Machine-learning estimates, not calculations

[ML-HSE06] quartz-type GeO2, Y on Ge's site next to interstitial Fe: fixed-charge binding energy for Y_Ge(-1) + Fe_i(+2) → Y_Ge–Fe_i(+1) = 2.3 eV
[ML-estimated HSE06] 4H-SiC (P63mc), Au_C substitutional defect next to H substituting for Si: binding energy (positive if they attract) (Au_C(0) + H_Si(-1) → Au_C–H_Si(-1)) = 3.4 eV
[estimated HSE06] rutile SnO2, Ca on the Sn sublattice in the first coordination shell of one Sc atom in place of a host Sn atom: binding energy with pair and constituents neutral = 1.28 eV
[ML-HSE06] w-AlN, nearest-neighbour pair of Ag occupying one Al site and Si occupying one N site: equilibrium binding energy at the conduction band's bottom = -0.64 eV